Machine-learning estimates, not calculations

| Formula | Symmetry | System | Method | Result |
|---|---|---|---|---|
| 4H-SiC | - | Fe interstitial defect complexed with P on the Si site (Feᵢ–P_{Si}) | surrogate hybrid DFT (HSE06) | binding energy (positive if they attract) (P_Si(+1) + Fe_i(+1) → P_Si–Fe_i(+2)) -0.49 eV |
| HfO₂ | Pca2₁ | vacancy on the O sublattice complexed with Mo on the Hf site (V_{O}–Mo_{Hf}) | ML-predicted hybrid DFT (HSE06) | binding energy (positive if they attract) (between neutral defects) 0.87 eV |